Estimates for ideal, clean interfaces

Task: estimate the surrogate r2SCAN+rVV10 result for hexagonal Nb2AlC(0001) on top of rhombohedral Pt3Te4(0001).
Answer: work of separation (WoS) 2.72 J/m²

Task: estimate the surrogate r2SCAN+rVV10 result for cubic ScAl3(111) on top of monoclinic CuAl(001).
Answer: work of separation (WoS) 2.62 J/m²

Task: estimate the surrogate r2SCAN+rVV10 result for C2/m TiO(20-1) on Fm-3m LaBi(100).
Answer: work of separation (WoS) 1.09 J/m²

Q: What does surrogate r2SCAN+rVV10 give for TaN(10-10) [P-62m] on top of cubic FeNi3(100)?
A: The work of separation (WoS) is 4.49 J/m².

Task: estimate the surrogate r2SCAN+rVV10 result for hexagonal Mg(10-10) on top of cubic TiW(111) [bcc (111)].
Answer: work of separation (WoS) 2.67 J/m²

Task: estimate the surrogate r2SCAN+rVV10 result for trigonal GeO2(10-10) on top of cubic SiGe(110).
Answer: work of separation (WoS) 2.57 J/m²

Task: estimate the surrogate r2SCAN+rVV10 result for the Fe(110)/WSi-terminated W5Si3(110) interface (remark: this method has passed no lab check, and failed one on pairs that react).
Answer: interfacial cleavage energy 4.91 J/m²

Q: What does surrogate r2SCAN+rVV10 give for hexagonal Mn5Ge3(10-10) on top of monoclinic ZrTe3(001)?
A: The work of separation (WoS) is 0.91 J/m².

Q: What does surrogate r2SCAN+rVV10 give for rock-salt KF(100) on top of tetragonal ZnGa2Se4(100)?
A: The work of separation (WoS) is 0.19 J/m².

Q: What does surrogate r2SCAN+rVV10 give for rock-salt LiF(100) on top of tetragonal NaMgAs(001)?
A: The work of separation (WoS) is 0.35 J/m².

Q: What does surrogate r2SCAN+rVV10 give for the In(101)/ZnTiO3(0001) interface (remark: this method failed a lab check: a work of adhesion's change between two substrates)?
A: The interfacial cleavage energy is 0.75 J/m².

Task: estimate the surrogate r2SCAN+rVV10 result for orthorhombic YCuS2(100) on top of cubic GeTe(100).
Answer: work of separation (WoS) 0.34 J/m²